Machine-learning estimates for real and hypothetical materials (not calculations).

We ran ML-r2SCAN on N<sub>4</sub>Sc<sub>3</sub>Zr [Pm-3m] and found that its resistivity ρ at 300 K is 11 uOhm cm. We ran ML-r2SCAN on AlHf<sub>4</sub>P [I422] and found that its resistivity ρ at 300 K is 31 uOhm cm. We ran ML-r2SCAN on Hf6MnGaNi24 [P4/mmm] and found that its resistivity ρ at 300 K is 24 uOhm cm. When CuGe<sub>3</sub>Ni [Cmmm] is calculated with ML-r2SCAN, the resistivity ρ at 300 K is 21 uOhm cm. We ran ML-r2SCAN on BeMo [I4<sub>1</sub>/amd] and found that its resistivity ρ at 300 K is 20 uOhm cm. We ran ML-PBEsol on ordered CaGa<sub>0.5</sub>Al<sub>3.5</sub> [P4mm] and found that its resistivity ρ at 300 K is 20 uOhm cm. When TaCoSi2 [Pbam] is calculated with ML-r2SCAN, the resistivity ρ at 300 K is 53 uOhm cm. When C<sub>3</sub>NiSiTa<sub>2</sub> [Amm2] is calculated with ML-r2SCAN, the resistivity ρ at 300 K is 42 uOhm cm. We ran ML-r2SCAN on half-Heusler PtSbTi and found that its resistivity ρ at 300 K is 117 uOhm cm. We ran ML-r2SCAN on Y6C3N2 [C2/m] and found that its resistivity ρ at 300 K is 87 uOhm cm. We ran ML-r2SCAN on As<sub>2</sub>RuSm<sub>2</sub> [P6<sub>3</sub>/mmc] and found that its resistivity ρ at 300 K is 82 uOhm cm. When AlCuMn<sub>2</sub> [Fm-3m] is calculated with ML-PBEsol, the resistivity ρ at 300 K is 29 uOhm cm.